Machine-learning estimates, not calculations

| Compound | Case | Theory | E_b (energy released on pairing) for (Ag_Hf–C_O)³⁻ formed from Ag_Hf³⁻ + C_O⁰ [eV] |
|---|---|---|---|
| ferroelectric orthorhombic HfO₂ | silver-carbon pair (Ag_Hf–C_O) | surrogate HSE | 0.93 |